Formula  Theory  Remark  Result
Te0.58Ge0.31Si0.11 glass  ML-r2SCAN+D3  a learned potential made the glass  estimated bandgap energy with band tails omitted 1.03 eV
silicon tantalum yttrium oxynitride glass (Si0.45Ta0.37Y0.18O1.275N0.547)  ML-HSE  a learned potential made the glass  estimated electronic band gap taking tail states into account 3.66 eV
amorphous Si57Sc23Al11La9 oxynitride with 37% N  ML-r²SCAN  a learned potential made the glass  estimated electronic band gap taking tail states into account 3.13 eV
Te0.51Ga0.24Se0.16Si0.05Ge0.04 glass  ML-HSE  a learned potential made the glass  estimated bandgap energy with band tails omitted 1.60 eV
Se0.5Sb0.26Ga0.24 glass  ML-HSE  a learned potential made the glass  estimated bandgap energy with band tails omitted 1.89 eV
silicon tantalum aluminum oxynitride glass (Si0.78Ta0.19Al0.03O1.151N0.62)  ML-HSE  a learned potential made the glass  estimated electronic band gap taking tail states into account 3.36 eV
As0.31Se0.31Sb0.28Si0.1 glass  ML-r2SCAN+D3  a learned potential made the glass  estimated bandgap energy with band tails omitted 1.31 eV
Se0.35Si0.29Ge0.23Te0.13 glass  ML-r2SCAN+D3  a learned potential made the glass  estimated bandgap energy with band tails omitted 1.48 eV
silicon yttrium oxynitride glass (Si0.86Y0.14O1.264N0.444)  ML-r²SCAN  a learned potential made the glass  estimated electronic band gap taking tail states into account 3.69 eV
amorphous Si52Mg37Ti11 oxynitride with 31% N  ML-HSE  a learned potential made the glass  estimated electronic band gap taking tail states into account 3.40 eV
amorphous Sr46As43Ti11 oxynitride with 7% N  ML-HSE  a learned potential made the glass  estimated electronic band gap taking tail states into account 4.30 eV
amorphous Si21Se23Te56  ML-r2SCAN+D3  a learned potential made the glass  estimated bandgap energy with band tails omitted 1.30 eV
amorphous Al43Mg37Si13Co7 oxide  ML-HSE  a learned potential made the glass  estimated electronic band gap taking tail states into account 4.80 eV
LaYOx glass (La:Y = 63:37)  ML-HSE  a learned potential made the glass  estimated electronic band gap taking tail states into account 4.65 eV
Y0.72Si0.23Sc0.05Ox glass  ML-HSE  a learned potential made the glass  estimated electronic band gap taking tail states into account 5.26 eV
silicon aluminum tantalum oxynitride glass (Si0.38Al0.32Ta0.3O1.058N0.621)  ML-r²SCAN  a learned potential made the glass  estimated electronic band gap taking tail states into account 2.62 eV
amorphous Si78Ti12La10 oxynitride with 37% N  ML-r²SCAN  a learned potential made the glass  estimated electronic band gap taking tail states into account 2.09 eV
amorphous Sc50Y35As15 oxide  ML-r²SCAN  a learned potential made the glass  estimated electronic band gap taking tail states into account 3.82 eV
amorphous Ge80Sc20 oxide  ML-HSE  a learned potential made the glass  estimated electronic band gap taking tail states into account 4.73 eV
silicon aluminum yttrium oxynitride glass (Si0.72Al0.2Y0.08O1.07N0.527)  ML-r²SCAN  a learned potential made the glass  estimated electronic band gap taking tail states into account 3.61 eV
silicon titanium scandium oxynitride glass (Si0.72Ti0.21Sc0.07O1.087N0.585)  ML-r²SCAN  a learned potential made the glass  estimated electronic band gap taking tail states into account 2.02 eV
Si0.56Al0.44Ox glass  ML-r²SCAN  a learned potential made the glass  estimated electronic band gap taking tail states into account 4.63 eV
amorphous Ta60Si40 oxynitride with 6% N  ML-r²SCAN  a learned potential made the glass  estimated electronic band gap taking tail states into account 3.29 eV
Sb0.42Se0.3As0.19Ge0.09 glass  ML-r2SCAN+D3  a learned potential made the glass  estimated bandgap energy with band tails omitted 1.15 eV